Estimates, from a fitted model

For each compound: ML-estimated band gap [electronvolts]; ML-estimated thermal conductivity [W/(m K)]; ML-estimated Debye temperature θ_D [K]; ML-estimated Young's modulus [GPa]; ML-estimated α_L [×10⁻⁶ K⁻¹]
Ba$_4$LiSbSe$_6$ 1.8 0.59 193 51 17.2
As$_2$S$_{0.25}$Te$_{2.75}$ 0.77 0.88 186 48 18.7
CdCu$_2$FeSe$_4$ [I$\bar{4}$2m] 0.9 3.02 215 50 7.8
LiBe$_2$BBr$_2$O$_3$ [R32] 7.3 3.29 366 65 18.7
Rb3Nb6SI17 0.71 0.60 126 26 27.0
Bi$_{1.1}$In$_{0.9}$S$_3$ 1.4 0.80 212 53 13.3
Sn$_3$Bi$_2$Te$_9$ 0.26 0.64 156 43 16.1
Na$_{0.01}$Cs$_{0.99}$LaGeS$_4$ 3.5 0.91 195 32 18.2
CaMo0.8W0.2O3 0.66 4.03 518 200 9.4
AlH$_{2.99}$Ir$_{0.01}$ 3.8 11.0 721 90 8.8
Ga$_2$Se$_{0.42}$Te$_{2.58}$ 1.2 1.81 201 46 10.5
Pb0.92Ba0.08Te0.55Se0.35S0.1 0.42 0.67 169 59 19.8
Bi$_2$Si$_2$O$_7$ 3.9 2.25 362 110 8.2
Y$_{0.3}$Er$_{0.7}$N 1.7 6.5 509 310 8.8
Rb$_4$Zr$_3$O$_{14}$ 4.7 1.89 307 59 28.2
Br$_3$Cs$_2$K 6.9 0.84 139 19 43.5